The numbers that follow are not calculations or measurements: all are machine-learned estimates of what the specified method would give. Some random noise has been added.

Evaluating the relaxed interfacial work of separation for an overlayer of Ag(111) on W5Si3-type Mo5Si3(101) with 3.8 atoms/nm² of O at the buried interface (remark: not checked against measurements) with estimated r2SCAN gives 1.3 J/m².
The entry for HfRu on Si(110) with B at an interstitial site at the interface (remark: an idealized interface) records the estimated r2SCAN best-site segregation energy as -3.4 eV.
Evaluating the segregation energy (energy change on moving the dopant from inside the semiconductor to its most stable interface site) for PdSi on SiGe(110) with the Cu_i defect at the interface (remark: an idealized interface) with estimated r2SCAN gives about -1.80 eV.
Estimated relaxed separation energy per unit area for Sn(100) bonded to LiNbO3(11-20) (lithium niobate structure) with S at a dose of 2.4e14 cm^-2 in between (remark: this method failed a lab check: a work of adhesion's change between two substrates) (estimated r2SCAN+rVV10): 0.16 J/m2.
Property: overall binding energy; system: a cluster of one C and one Si substituted next to a vacancy in germanium (remark: all defects neutral); estimated HSE06 value: 0.3 eV.
In the case of an extra Pd atom between lattice sites attached to a vacancy whose nearest neighbours include three Al in germanium, the incremental binding energy (separate cluster and interstitial minus the combined complex, all neutral) from estimated HSE06 is 3.2 eV.
What does estimated HSE06 give for the pair binding energy (energy of the isolated neutral defects minus that of the neutral pair) of the 1NN complex of an interstitial Fe atom with Al occupying one Zr site in ZrO2 (P21/c)? 5.3 eV.
The table lists the estimated r2SCAN interfacial work of separation for the Na(110)/TaN-ended ε-TaN-type TaN(0001) boundary decorated with an amount of F equivalent to 3/4 ML (remark: not checked against measurements) as about 1.1 J/m2.
Estimated HSE06 defect binding energy (pair and separate parts all uncharged, positive means bound) for the first-neighbour pair formed by As at a site normally held by Mo and an adsorbed W atom in monolayer MoS2: 3.46 eV.
Within the estimated HSE06 approximation, the stepwise interstitial binding energy for a complex of one vacancy and two Sn on adjoining lattice sites in Si with a single B interstitial attached (remark: all defects neutral) takes the value 6.3 eV.
Based on estimated HSE06, the pairing energy (isolated neutral defects minus neutral pair, positive if bound) for Sn at a site normally held by Ge with a single Ta interstitial as its nearest neighbour in GeO2 (P3121) is estimated at 0.8 eV.
In estimated r2SCAN, the relaxed separation work (lower of the values for leaving the impurity on the film or on the substrate) associated with Al(111) in contact with HfO2(101) (tetragonal zirconia structure) across an interface containing 11.1 H atoms per square nanometre (remark: not checked against measurements) is about 1.05 J/m2.
The estimated HSE06 value of the binding energy (separated minus paired, all defects neutral) for the 1NN complex of an empty O lattice site with Ta on the Hf sublattice in HfSiO4 is 0.1 eV.
Here the bulk-to-interface segregation energy for an interface between Pd (fcc) and Si(111) containing an interstitial Sc atom (remark: an idealized interface) is given by estimated r2SCAN as about -2.3 eV.
The value we adopt for the estimated HSE06 defect binding energy (pair and separate parts all uncharged, positive means bound) of one Ru atom in an interstitial position in the first coordination shell of a single W atom replacing Ge in germanium is about 2.4 eV.
